Machine-learned estimates follow: all values approximate what the named method would give, and none is a calculation or measurement. Some random noise has been added.

For the vacancy-dopant cluster As2V in Si with an extra Ag atom between lattice sites attached, the interstitial binding energy (relative to the existing neutral cluster and a distant neutral interstitial, positive if bound) at the surrogate HSE06 level of theory is 3.8 eV.
Checked the surrogate HSE06 defect binding energy (pair and separate parts all uncharged, positive means bound) for the 1NN complex of substitutional Zn with As on a host lattice site in Si and got 2.1 eV.
Going by surrogate HSE06, the defect-pair binding energy for Ge (Fd-3m) containing Re substituting for Ge and the O_Ge substitutional defect as nearest neighbours (remark: all defects neutral) should be about 2.04 eV.
Surrogate HSE06 | the vacancy-centred N2CV cluster in Ge | total association energy (energy released when the vacancy and all dopants come together, all species neutral) | about 3.6 eV
What does surrogate HSE06 give for the pair binding energy of N on the Si sublattice and an interstitial Cr atom side by side in silicon (remark: all defects neutral)? about 2.0 eV.
With surrogate HSE06, the defect binding energy (pair and separate parts all uncharged, positive means bound) for C at a site normally held by Si as a nearest neighbour of the V_Si defect in SiGe (F-43m) is about -0.1 eV.
Here the pair stabilization energy (energy saved by combining two neutral defects into a neutral complex) for Cl substituting for Si in the first coordination shell of substitutional Ru on the Si site in Si (Fd-3m) is given by surrogate HSE06 as 1.7 eV.
